Surrogate-model predictions

ML-HSE06 predicts that As on Se's site next to N on Se's site in zinc-blende ZnSe (space group F-43m) has a complex binding energy for As_Se[-1] + N_Se[-1] -> (As_Se-N_Se)[-2] (isolated defects minus complex) of -0.2 eV. ML-HSE06 gives Sc on In's site next to interstitial Mn in zinc-blende InP (space group F-43m) (remark: shallow levels aren't counted) an E(+1/0) - E_VBM of 1.04 eV.